These calculated values have been blurred a little, so none is exact

* silicon, Bi at a site normally held by Si paired with Zn on the Si sublattice at nearest-neighbour distance: approximate HSE06 0/-1 charge-state transition energy above the VBM 0.31 eV
* sapphire (Al2O3), nearest-neighbor pair of a missing oxygen atom and zinc at an aluminum site: approximate HSE06 (remark: at or just beyond a band edge in HSE06) transition level above valence band (-1/-2) 8.82 eV
* α-quartz SiO2, first-neighbour pair formed by a single Cu interstitial and one N atom in place of a host O atom: approximate HSE06 ε(+2/+1) − E_V -0.29 eV
* β-Si3N4, complex of the Mg-on-Si substitution and Hf substituting for Si at nearest-neighbour separation: approximate HSE06 (remark: the host may rearrange around Hf_Si–Mg_Si(+1)) +1/0 charge-state transition energy above the VBM 0.24 eV
* monoclinic HfO2, S on the O site paired with an O atom at an interstitial site: approximate HSE06 (remark: S_O–O_i(+6) has rearranged away from the named sites; S_O–O_i(+6) may not be converged; S_O–O_i(+4) has rearranged away from the named sites) +6/+4 thermodynamic level (from VBM) 0.3 eV
* zinc-blende GaAs, single As vacancy immediately neighbouring Be occupying one Ga site: approximate HSE06 (remark: the host may rearrange around Be_Ga–v_As(-2)) thermodynamic 0/-2 level above the valence band 1.47 eV
* HfZrO4 (space group Pc), substitutional F on the O site next to Sc at a site normally held by Hf, an ordered alloy: approximate HSE06 position of the +1/0 level above the VBM 0.59 eV
* 4H-SiC, O atom at an interstitial site beside P replacing a Si atom: approximate HSE06 +1/-1 thermodynamic level (from VBM) 2.18 eV
* β-Ga2O3, C_O-Mg_Ga complex: approximate HSE06 (remark: the host may rearrange around C_O–Mg_Ga(+1)) +2/+1 thermodynamic level (from VBM) 2.69 eV